The following values are all machine-learning estimates of the named functional's results, rather than calculations or measurements. Some random noise has been added.

Entry for the Al3Sc(111)/TiSi(001) boundary decorated with carbon at a coverage of 0.95 ML (remark: not checked against measurements): estimated DFT (r2SCAN) relaxed work of separation (impurity left on the energetically preferred surface) = about 1.9 J/m2.
In this work, the relaxed work of separation for Ag(111) on MoB(110) with 0.20 ML of titanium between them (remark: this method has passed no lab check, and failed one on pairs that react) at the estimated r2SCAN+rVV10 level is 2.2 J/m2.
When an overlayer of Ba(110) on Zr-ended ZrB2(0001) with 8.7e14 oxygen atoms per square centimetre at the buried interface (remark: not checked against measurements) is treated with estimated DFT (r2SCAN), the film-substrate work of separation (including relaxation, with the impurity remaining on the surface where it is more stable) is 1.39 J/m2.
This section concerns the Au(111)/KCl(001) junction incorporating an amount of sulfur equivalent to 3/4 ML (remark: this method failed a lab check: a work of adhesion's change between two substrates), whose relaxed interfacial work of separation in estimated r2SCAN+rVV10 is about 0.6 J/m2.
Question: For Ca(001) on Hf-ended HfB2(0001) with sulfur at 8.6 atoms per nm² between them (remark: not checked against measurements), what is the relaxed separation work (lower of the values for leaving the impurity on the film or on the substrate) in estimated DFT (r2SCAN)? Answer: about 1.8 J/m2.
